Machine-learning estimates, not calculations

the I4/mmm NbGa₃(101)/P6₃/mmc Ru(0001) interface was studied in ML-r²SCAN+rVV10, where its separation work equals 4.21 J m-2.

Within ML-r²SCAN+rVV10, the Fd3̄m MgIn₂S₄(100)/Fm3̄m LaN(100) interface is found to have a separation work of 0.76 J m-2.

Within ML-r²SCAN+rVV10, the P6/mmm NbB₂(0001)/I4/mmm HfH₂(112) interface is found to have a separation work of 3.41 J m-2.

the Pm3̄m TbZn(100)/Pnma Ni₂Si(001) interface was studied in ML-r²SCAN+rVV10, where its separation work equals 3.76 J m-2.